AgBi3Zr5 (space group P63/mcm), (11-20) surface / ML-DFT (r2SCAN) / specific surface energy: 1.22 J m⁻²
C10H16B2Br2O2 (space group P-1) / ML-r²SCAN+rVV10 / predicted band gap: 4.01 eV
amorphous SiO2/HfO2 interface modified by an oxide layer of 75 at.% Pb and 25 at.% Pr on a cation basis / ML-DFT (r2SCAN) (remark: a learned potential made the glass; this method failed a lab check; the HfO2 is largely crystalline) / threshold voltage shift ΔV_th: -0.842 V
tungsten (W), silver dissolved at low concentration / ML-DFT (r2SCAN) / dissolution energy from the elemental solute: 2.68 eV